A neutral missing Te atom (V$_{\mathrm{Te}}$) in HgS$_2$Te in C2/m (Te-rich limit) was studied in ML-r2SCAN+rVV10, where its E$_f$ equals 0.90 eV.
Within ML-r2SCAN+rVV10 with HSE06 band edges, TaSi$_2$(0001) on Te(10$\bar{1}$0) (remark: this method failed a lab check) is found to have an n-type SBH of 0.35 eV.
Cr substituting for Zn (Cr$_{\mathrm{Zn}}$) in SSe$_2$Zn$_3$ in Cc was studied in ML-r2SCAN with HSE06 band edges (remark: further charges may be stable), where its transition level ε(0/-) measured from the VBM equals 2.27 eV.
Within ML-r2SCAN+rVV10 with HSE06 band edges, monolayer phosphorene on CoSi2(111) (remark: this method failed a lab check) is found to have an n-type SBH of 0.56 eV.
Sb on Te's site in CdZn2BeTe4 in Cm (in the growth that favours it most) was studied in ML-r2SCAN+rVV10 with HSE06 band edges (remark: further charges may be stable), where its midgap formation energy equals 0.24 eV.
Within ML-r2SCAN+rVV10, Te/Y site exchange in Mo$_6$Te$_8$Y in R$\bar{3}$ (charge: 0) is found to have a defect formation energy E$_{form}$ of a closely spaced antisite pair of 3.35 eV.
The (100) surface plane of B$_3$CoW$_3$ in Cmcm was studied in ML-DFT-r2SCAN, where its work function φ equals 4.57 eV.
PdTeSe in P3m1 was studied in ML-rev-vdW-DF2, where its predicted bandgap energy equals 0.00 eV.
Cr$_2$K$_3$NaO$_8$ in P$\bar{1}$ was studied in ML-r2SCAN+U, where its hole effective mass equals 12.0 m₀.
CaKO$_3$Tb in C2/m was studied in ML-DFT-r2SCAN, where its formation energy equals -3.05 eV per atom.
Within ML-HSE06, on the structure from r2SCAN, Ac$_3$BrNb$_2$O$_{16}$Sc$_2$V$_2$ in P$\bar{1}$ is found to have an electronic dielectric constant of 4.48.
Within ML-DFT-r2SCAN, Li2TeO3 in P-1 is found to have an electron effective mass m* of 1.47 m₀.